Machine-learning estimates for real and hypothetical materials (not calculations).

We ran ML-r2SCAN on Ga and Ge on each other's sites in Zr4GaGeN2 (P-6m2) (charge: 0) and found that its energy to exchange two nearby atoms is 0.23 eV.

We ran ML-r2SCAN on the Mn_Pd–Pd_Mn double antisite in PdMn₈S₈ (Fm-3m) (charge: 0) and found that its energy to exchange two nearby atoms is 0.64 eV.

We ran ML-r²SCAN+U on the Ti_Mn–Mn_Ti double antisite in Ti₂MnO₆ (I4₁md) (charge: 0) and found that its energy to exchange two nearby atoms is -0.15 eV.

When Na and Zn on each other's sites in Na2Zn3 (R-3m) (charge: 0) is calculated with ML-r2SCAN, the energy to exchange two nearby atoms is 0.68 eV.

When the Rh_Sb–Sb_Rh double antisite in Rh₂SrSb₂ (I4/mmm) (charge: 0) is calculated with ML-r2SCAN, the energy to exchange two nearby atoms is 2.76 eV.

We ran ML-r2SCAN on Fe and Ag on each other's sites in Fe3Ag4 (C2/m) (charge: 0) and found that its energy to exchange two nearby atoms is 0.17 eV.

We ran ML-r²SCAN+U on the Pa_Fe–Fe_Pa double antisite in FePa₂O₆ (P4₂/mnm) (charge: 0) and found that its energy to exchange two nearby atoms is 1.19 eV.

We ran ML-r2SCAN on the Mg_Ti–Ti_Mg double antisite in Ti₃Mg₄O₁₀ (Pbca) (charge: 0) and found that its energy to exchange two nearby atoms is 0.55 eV.